Surrogate-model predictions for materials that may not exist (not simulated directly):

[ML-DFT-r2SCAN] Ba2ZnIn5NiAg2 in R-3m, rhombohedral: S-wave velocity V_S = 1.74 km/s
[ML-r2SCAN+U] UV2O6 in P-31m: second-order elastic constant C33 = 284 GPa
[ML-r2SCAN+rVV10] Rb2Zr5Cu2Te10 in P-1, triclinic: modulus of elasticity = 54 GPa
[ML-DFT-r2SCAN] YTaCuAuBr6F6 in R-3, rhombohedral: hole density-of-states effective mass = 12.3 m_e
[ML-DFT-r2SCAN] Y2Pt4InSi3 in P-4m2, tetragonal: R at the reflectance dip = 37.1 %
[ML-HSE06+D3] TlNi3O(OH)4F3 in P21, monoclinic: magnetic moment = 0.000 Bohr magnetons per atom
[ML-r2SCAN+rVV10 shifted to the HSE06 gap] NaNbOCl4 in C2, monoclinic: 589 nm absorption coefficient due to k-conserving transitions = 0.0 per μm
[ML-r2SCAN+rVV10] Cs2Cd6Si3Ag6Te16 in P-1, triclinic: phonon free energy at 298 K = -68 meV/atom